At the ML-r2SCAN with HSE06 band edges level, NiSb2 deposited on InAlP2(001) (remark: this method failed a lab check) shows a φBn of 1.28 eV.

At the ML-r2SCAN with HSE06 band edges level, TiB deposited on InGaAs2(001) (remark: this method failed a lab check) shows a φBn of -0.10 eV.

At the ML-r2SCAN with HSE06 band edges level, ZrB12 deposited on BP(001) (remark: this method failed a lab check) shows a φBn of 0.96 eV.

At the ML-r2SCAN with HSE06 band edges level, ZrBi deposited on O-terminated diamond(111) (remark: this method failed a lab check) shows a φBn of 3.50 eV.

At the ML-r2SCAN with HSE06 band edges level, ScB12 deposited on BAs(001) (remark: this method failed a lab check) shows a φBn of 1.08 eV.

According to ML-r2SCAN with HSE06 band edges, Nb2Se deposited on Si(110) (remark: this method failed a lab check) has a φBn of 0.41 eV.

At the ML-r2SCAN with HSE06 band edges level, Ti3Ga deposited on ZnO(0001) (remark: this method failed a lab check) shows a φBn of -0.52 eV.

At the ML-r2SCAN with HSE06 band edges level, La2Ni3 deposited on Si(100) (remark: this method failed a lab check) shows a φBn of 0.31 eV.

At the ML-r2SCAN with HSE06 band edges level, MgPd on In2AsP(001) (remark: this method failed a lab check) shows a φBn of -0.12 eV.

According to ML-r2SCAN with HSE06 band edges, Ti2N on AlGaN2(0001) (remark: this method failed a lab check) has a φBn of 1.16 eV.

According to ML-r2SCAN with HSE06 band edges, TiPt3 deposited on β-Ga2O3(001) (remark: this method failed a lab check) has a φBn of 0.38 eV.

At the ML-r2SCAN with HSE06 band edges level, Y on H-terminated diamond(001) (remark: this method failed a lab check) shows a φBn of 3.64 eV.

According to ML-r2SCAN with HSE06 band edges, NbRh3 on Si(111), with segregated La (remark: this method failed a lab check) has a φBn of 0.56 eV.

According to ML-r2SCAN with HSE06 band edges, Mo3Ga on c-BN(001) (remark: this method failed a lab check) has a φBn of 3.37 eV.

According to ML-r2SCAN with HSE06 band edges, TiGa3 deposited on diamond(100) (remark: this method failed a lab check) has a φBn of 3.95 eV.

At the ML-r2SCAN with HSE06 band edges level, WB2 deposited on BAs(001) (remark: this method failed a lab check) shows a φBn of 1.21 eV.

At the ML-r2SCAN with HSE06 band edges level, Er deposited on 3C-SiC(100) (remark: this method failed a lab check; 4f levels left out) shows a φBn of 0.41 eV.

According to ML-r2SCAN with HSE06 band edges, TiRu deposited on diamond(110) (remark: this method failed a lab check) has a φBn of 4.35 eV.

At the ML-r2SCAN with HSE06 band edges level, RuSb deposited on Ge(100) (remark: this method failed a lab check) shows a φBn of 0.65 eV.

At the ML-r2SCAN with HSE06 band edges level, YNi deposited on diamond(110) (remark: this method failed a lab check) shows a φBn of 4.19 eV.

According to ML-r2SCAN with HSE06 band edges, Hf4CuSi4 deposited on 4H-SiC(0001) (remark: this method failed a lab check) has a φBn of 1.01 eV.

According to ML-r2SCAN with HSE06 band edges, HfIr3 on GaN(10-10) (remark: this method failed a lab check) has a φBn of 1.14 eV.

According to ML-r2SCAN with HSE06 band edges, ErBi deposited on Si(110), with segregated N (remark: this method failed a lab check; 4f levels left out) has a φBn of 0.53 eV.

At the ML-r2SCAN with HSE06 band edges level, YRh5 deposited on Si(111), with segregated Y (remark: this method failed a lab check) shows a φBn of 0.46 eV.